Estimated by a model fitted to DFT

| Compound | Method | Remark | Work of separation W_sep [J/m²] |
|---|---|---|---|
| film of monoclinic MoO2(10-1) on Nb(110) | surrogate r2SCAN+rVV10 | - | 3.5 |
| film of HfS2(0001) on NaN3(11-20) | surrogate r2SCAN+rVV10 | - | 0.3 |
| P63/mmc Lu(10-11) on P63/mmc Re(0001) | surrogate r2SCAN+rVV10 | - | 3.9 |
| film of TiIr3(100) on ErMg(111) | surrogate r2SCAN+rVV10 | - | 4.2 |
| film of MoP(10-11) on TiGe2(010) | surrogate r2SCAN+rVV10 | - | 3 |
| P63/mmc Tb(0001) on Pnma Nb2C(100) | surrogate r2SCAN+rVV10 | - | 3.7 |
| K(110) on an YTaO4(−111) (M′-fergusonite structure) substrate | surrogate r2SCAN+rVV10 | this method failed a lab check: a work of adhesion's change between two substrates | 0.6 |
| Fm-3m Au(100) on I41/amd WB(001) | surrogate r2SCAN+rVV10 | - | 2.7 |
| film of ErSb(100) on BiOBr(001) | surrogate r2SCAN+rVV10 | this method failed a lab check: work of separation | 0.4 |
| Pm-3m CsAu(110) on F-43m InP(110) | surrogate r2SCAN+rVV10 | - | 0.6 |
| film of Ba2CaWO6(001) on AlInP2(001) [zincblende (100)] | surrogate r2SCAN+rVV10 | - | 1.4 |
| film of NdTe(100) on AlSb(100) | surrogate r2SCAN+rVV10 | this method failed a lab check: work of separation | 1.3 |
| Pm-3m TiRe(110) on I41md NbAs(103) | surrogate r2SCAN+rVV10 | - | 4 |
| film of SrF2(110) on Ca3WO6(010) | surrogate r2SCAN+rVV10 | - | 0.9 |
| film of Fe4N(100) on YRh2(111) | surrogate r2SCAN+rVV10 | - | 3.5 |
| film of HoRh(111) on CuAl2(110) | surrogate r2SCAN+rVV10 | - | 3.9 |
| film of YB4(100) on Zr5Si3(0001) | surrogate r2SCAN+rVV10 | - | 3.9 |
| film of As2Se3(010) on LaLuO3(100) | surrogate r2SCAN+rVV10 | - | 0.5 |
| W(110) on a VC(001) (rock salt structure) substrate | surrogate r2SCAN+rVV10 | this method has passed no lab check, and failed one on pairs that react | 4.3 |
| film of LaSn3(110) on NbGa3(112) | surrogate r2SCAN+rVV10 | - | 1.6 |
| film of NiSi2(110) on LiC(101) | surrogate r2SCAN+rVV10 | this method failed a lab check: work of separation | 0.4 |
| film of ErSb(100) on ZrW2(100) | surrogate r2SCAN+rVV10 | - | 2.6 |
| film of AuSn(0001) on Pt2Si3(0001) | surrogate r2SCAN+rVV10 | - | 1.6 |
| film of LaZn(111) on TiTe2(0001) | surrogate r2SCAN+rVV10 | - | 1.4 |